Surrogate-model predictions

Calculations on the Mg_Zn–W_Zn pair in zinc-blende ZnSe with surrogate HSE (remark: shallow levels aren't counted) yield a (2+/+) defect level above the top of the valence band of 1.13 eV.

Calculations on the Mg_Zr–V_Hf pair in ordered Hf0.5Zr0.5O2 in Pc (an ordered alloy) with surrogate HSE yield an E_b for E_F at midgap (energy released on pairing) of -0.91 eV.

With estimated HSE, we obtain for the Hf_B–N_i pair in h-BN (remark: shallow levels aren't counted) a (+/0) defect level above the top of the valence band of 0.95 eV.

With estimated HSE, we obtain for the Cd_Ga–Li_i pair in beta-Ga2O3 an E_b for neutral pair from neutral constituents (energy released on pairing) of 3.89 eV.

With ML-predicted HSE, we obtain for a vacancy of C next to interstitial Ni in 4H-SiC in P63mc an E_b for V_C[-] + Ni_i[0] ⇌ (V_C–Ni_i)[-] (energy released on pairing) of 2.63 eV.

With ML-estimated HSE, we obtain for the F_O–Co_i pair in B4 ZnO an E_b for E_F at the VBM (energy released on pairing) of -1.32 eV.

Calculations on the Ca_Y–Ta_Y pair in cubic Y2O3 in Ia-3 with surrogate HSE yield an E_b for Ca_Y[-] + Ta_Y[0] ⇌ (Ca_Y–Ta_Y)[-] (energy released on pairing) of 0.15 eV.

With surrogate HSE, we obtain for Y on Zr's site next to interstitial Li in monoclinic ZrO2 in P21/c an E_b for Y_Zr[-] + Li_i[+] ⇌ (Y_Zr–Li_i)[0] (energy released on pairing) of 0.29 eV.

Calculations on Li on Ga's site next to interstitial O in wurtzite GaN in P63mc with surrogate HSE (remark: shallow levels aren't counted) yield a (0/-) defect level above the top of the valence band of 1.15 eV.

Calculations on La on In's site next to interstitial Mn in bixbyite In2O3 in Ia-3 with surrogate HSE yield an E_b for neutral pair from neutral constituents (energy released on pairing) of 0.15 eV.

With ML-predicted HSE, we obtain for a nitrogen substitutional adjacent to a vanadium interstitial defect in diamond-cubic Ge an E_b for N_Ge[-] + vanadium_i[+] ⇌ (N_Ge–vanadium_i)[0] (energy released on pairing) of 1.85 eV.

With ML-estimated HSE, we obtain for the Re_Al–Ti_Al pair in sapphire (Al2O3) an E_b for Re_Al[-] + Ti_Al[-] ⇌ (Re_Al–Ti_Al)[2-] (energy released on pairing) of 0.4 eV.